Machine-learning estimates, not calculations

| Compound | Symmetry | Case | Functional | Result |
|---|---|---|---|---|
| ordered Hf0.5Zr0.5O2 | Pc | Y_Hf–N_O pair, alloy with ordered site occupancy | ML-HSE06 | pairing energy (> 0 is attractive) for N_O¹⁻ + Y_Hf¹⁻ → (N_O–Y_Hf)²⁻ -0.38 eV |
| theta-Al2O3 | C2/m | Fe_i–Hf_Al pair | surrogate HSE06 | pairing energy (> 0 is attractive) for Hf_Al¹⁺ + Fe_i²⁺ → (Hf_Al–Fe_i)³⁺ -1.06 eV |
| C | Fd-3m | Bi on C's site next to interstitial Cu | ML-estimated HSE06 | pairing energy (> 0 is attractive) for neutral pair from neutral constituents 2.06 eV |
| m-HfO2 | - | Na_i–Sr_Hf pair | surrogate HSE06 | pairing energy (> 0 is attractive) for Sr_Hf²⁻ + Na_i¹⁺ → (Sr_Hf–Na_i)¹⁻ 0.66 eV |
| GaN | - | Re_Ga–C_N pair | ML-estimated HSE06 | pairing energy (> 0 is attractive) for E_F at the VBM 0.82 eV |
| beta-Ga2O3 | - | N_O–As_O pair | ML-estimated HSE06 | pairing energy (> 0 is attractive) for As_O¹⁻ + N_O¹⁻ → (As_O–N_O)²⁻ -0.26 eV |
| monoclinic ZrO2 | - | Sn_Zr–La_Zr pair | surrogate HSE06 | pairing energy (> 0 is attractive) for La_Zr¹⁺ + Sn_Zr⁰ → (La_Zr–Sn_Zr)¹⁺ 0.48 eV |
| 2H-WSe2 | P63/mmc | Mg on W's site next to interstitial Fe | ML-estimated HSE06 | pairing energy (> 0 is attractive) for Mg_W³⁻ + Fe_i¹⁺ → (Mg_W–Fe_i)²⁻ 1.72 eV |
| Si | - | pair made of an interstitial vanadium atom and an interstitial iron atom | surrogate HSE06 | pairing energy (> 0 is attractive) for Fe_i¹⁺ + vanadium_i¹⁺ → (Fe_i–vanadium_i)²⁺ 0.24 eV |
| α-quartz GeO2 | P3121 | F_i–Y_Ge pair | ML-HSE06 | pairing energy (> 0 is attractive) for E_F at the CBM 0.11 eV |
| 3C-SiC | F-43m | Be on Si's site next to interstitial Fe | estimated HSE06 | pairing energy (> 0 is attractive) for Be_Si⁰ + Fe_i²⁺ → (Be_Si–Fe_i)²⁺ 2.95 eV |
| AlN | - | Be_i–V_N pair | ML-estimated HSE06 | pairing energy (> 0 is attractive) for E_F at the CBM 2.19 eV |
| cubic In2O3 | - | Sn_In–Re_In pair | ML-HSE06 | pairing energy (> 0 is attractive) for neutral pair from neutral constituents -0.27 eV |